SrPd5 (10-10) grown on vanadium nitride (100) by ML-r2SCAN+rVV10 (remark: this method failed a lab check) → work of interfacial separation 2.13 J/m²